{"formula": "strontium orthotitanate (001) [I4/mmm] with a gallium oxide (100) [C2/m] overlayer", "xc": "ML-r²SCAN+rVV10 with HSE06 band edges", "valence-band edge of the film above that of the substrate [eV]": -0.95}
{"formula": "lanthanum copper oxysulfide (102) [P4/nmm] with a barium titanate (100) [P4mm] overlayer", "xc": "ML-r²SCAN+rVV10 with HSE06 band edges", "valence-band edge of the film above that of the substrate [eV]": -2.12}
{"formula": "Fm-3m NaI(100) on P63/mmc MoSe2(0001)", "xc": "ML-r²SCAN+rVV10 with HSE06 band edges", "valence-band edge of the film above that of the substrate [eV]": -0.81}
{"formula": "tungsten disulfide (0001) [R3m] with a strontium telluride (100) [Fm-3m] overlayer", "xc": "ML-r²SCAN+rVV10 with HSE06 band edges", "valence-band edge of the film above that of the substrate [eV]": 0.72}
{"formula": "Pnma SrV2O6(001) on Cmc21 SrBi2Ta2O9(100)", "xc": "ML-r²SCAN+rVV10 with HSE06 band edges", "valence-band edge of the film above that of the substrate [eV]": -0.44}
{"formula": "Pn-3m Cu2O(111) on P63mc InN(11-20), fit 2", "xc": "ML-r²SCAN+rVV10 with HSE06 band edges", "valence-band edge of the film above that of the substrate [eV]": 0.48}
{"formula": "I4/mmm SnF4(001) on F-43m GaAs(111)B", "xc": "ML-r²SCAN+rVV10 with HSE06 band edges", "valence-band edge of the film above that of the substrate [eV]": -5.37}
{"formula": "strontium oxide (100) [Fm-3m] with a Ge2ON2(110) [Cmc2_1] overlayer", "xc": "ML-r²SCAN+rVV10 with HSE06 band edges", "valence-band edge of the film above that of the substrate [eV]": -0.04}
{"formula": "scandium disilicate (010) [C2/m] with a lanthanum oxide (0001) [P-3m1] overlayer", "xc": "ML-r²SCAN+rVV10 with HSE06 band edges", "valence-band edge of the film above that of the substrate [eV]": 0.85}
{"formula": "Pm-3m CsAu(110) on Fm-3m BaO(100)", "xc": "ML-r²SCAN+rVV10 with HSE06 band edges", "valence-band edge of the film above that of the substrate [eV]": 0.95}
{"formula": "BST50(110) [I4mm] [perovskite (100)] with a calcium stannate (100) [Pnma] overlayer", "xc": "ML-r²SCAN+rVV10 with HSE06 band edges", "valence-band edge of the film above that of the substrate [eV]": -0.68}
{"formula": "NbBO4(110) [I4_1/amd] with a calcium pyrovanadate (101) [P-1] overlayer", "xc": "ML-r²SCAN+rVV10 with HSE06 band edges", "valence-band edge of the film above that of the substrate [eV]": 0.16}
{"formula": "strontium yttrium oxide (001) [Pnma] with a potassium telluride (111) [Fm-3m] overlayer", "xc": "ML-r²SCAN+rVV10 with HSE06 band edges", "valence-band edge of the film above that of the substrate [eV]": 1.64}
{"formula": "InGaN2(100) [Pmc2_1] [wurtzite (11-20)] with a CsS(011) [Immm] overlayer", "xc": "ML-r²SCAN+rVV10 with HSE06 band edges", "valence-band edge of the film above that of the substrate [eV]": -0.10}
{"formula": "I-42d CuAlS2(101) on Fm-3m CsH(100)", "xc": "ML-r²SCAN+rVV10 with HSE06 band edges", "valence-band edge of the film above that of the substrate [eV]": -1.36}
{"formula": "Fm-3m RbCl(100) on P213 ZrOS(100)", "xc": "ML-r²SCAN+rVV10 with HSE06 band edges", "valence-band edge of the film above that of the substrate [eV]": -2.42}